# Learned estimates of DFT results for known or invented materials (not simulated directly)

With ML-r2SCAN+rVV10 with HSE06 band edges, we obtain for t-ZrO₂(100) grown on ZnGa₂O₄(111) a conduction offset (film less substrate) of 0.85 eV. With ML-r2SCAN+rVV10 with HSE06 band edges, we obtain for Fm-3m CaF2(111) on R-3c Al2O3(11-23) a conduction offset (film less substrate) of -1.28 eV. Calculations on I4/mmm KrF2(112) on Cmc21 SrBi2Ta2O9(110) with ML-r2SCAN+rVV10 with HSE06 band edges yield a conduction offset (film less substrate) of -0.63 eV. With ML-r2SCAN+rVV10 with HSE06 band edges, we obtain for Pa-3 SrN2O6(100) on P21/m ZrSe3(001) a conduction offset (film less substrate) of 1.04 eV. With ML-r2SCAN+rVV10 with HSE06 band edges, we obtain for SrCO₃(101) grown on TaON(100) a conduction offset (film less substrate) of 2.68 eV. With ML-r2SCAN+rVV10 with HSE06 band edges, we obtain for LiC(011) grown on FeF₂(101) a conduction offset (film less substrate) of -0.76 eV. With ML-r2SCAN+rVV10 with HSE06 band edges, we obtain for t-ZrO₂(101) grown on SnS(100) a conduction offset (film less substrate) of 1.04 eV. Calculations on ScVO₄(101) grown on Ta₃N₅(110) with ML-r2SCAN+rVV10 with HSE06 band edges yield a conduction offset (film less substrate) of -0.41 eV. With ML-r2SCAN+rVV10 with HSE06 band edges, we obtain for rhombohedral CuAlO₂(011̄2) grown on Tl₂PtCl₆(111) a conduction offset (film less substrate) of 2.37 eV. With ML-r2SCAN+rVV10 with HSE06 band edges, we obtain for MgSiAs₂(101) grown on RbO(001), lattice match 4 a conduction offset (film less substrate) of -2.15 eV. Calculations on SnS(100) grown on MgI₂(0001) with ML-r2SCAN+rVV10 with HSE06 band edges yield a conduction offset (film less substrate) of -0.75 eV. With ML-r2SCAN+rVV10 with HSE06 band edges, we obtain for trigonal GeO₂(101̄1) grown on hexagonal CdS(112̄0) a conduction offset (film less substrate) of 1.06 eV. With ML-r2SCAN+rVV10 with HSE06 band edges, we obtain for Na₂PtO₂(001) grown on Sr₂Sn(001) a conduction offset (film less substrate) of 0.41 eV. With ML-r2SCAN+rVV10 with HSE06 band edges, we obtain for TlAgTe(101) grown on Sr₃Ti₂O₇(001) a conduction offset (film less substrate) of -0.99 eV. With ML-r2SCAN+rVV10 with HSE06 band edges, we obtain for 4H SiC(11-20) on F-43m ThNiSn(100) a conduction offset (film less substrate) of 1.65 eV. Calculations on MgGeP₂(001) grown on t-ZrO₂(001) with ML-r2SCAN+rVV10 with HSE06 band edges yield a conduction offset (film less substrate) of 0.01 eV. Calculations on NbFeSb(110) grown on Sr₂Nb₂O₇(010) with ML-r2SCAN+rVV10 with HSE06 band edges yield a conduction offset (film less substrate) of 0.60 eV. With ML-r2SCAN+rVV10 with HSE06 band edges, we obtain for R-3c Al6Ge5(10-11) on I-42m Cu2CdSiTe4(001) a conduction offset (film less substrate) of 0.11 eV. With ML-r2SCAN+rVV10 with HSE06 band edges, we obtain for MgS(100) grown on TeO₂(110) a conduction offset (film less substrate) of 0.59 eV. Calculations on RbLaSe₂(112̄0) grown on ZrS₂(0001) with ML-r2SCAN+rVV10 with HSE06 band edges yield a conduction offset (film less substrate) of 2.35 eV. With ML-r2SCAN+rVV10 with HSE06 band edges, we obtain for CaMg₂As₂(0001) grown on CaTe(100) a conduction offset (film less substrate) of 0.50 eV. With ML-r2SCAN+rVV10 with HSE06 band edges, we obtain for Dy₂O₃(110) grown on SnO₂(110) (remark: 4f levels left out) a conduction offset (film less substrate) of 3.50 eV. With ML-r2SCAN+rVV10 with HSE06 band edges, we obtain for F-43m InP(100) on P4/nmm Bi2OS2(001) a conduction offset (film less substrate) of 1.09 eV. Calculations on LiCl(100) grown on Na₂O(111) with ML-r2SCAN+rVV10 with HSE06 band edges yield a conduction offset (film less substrate) of 1.47 eV.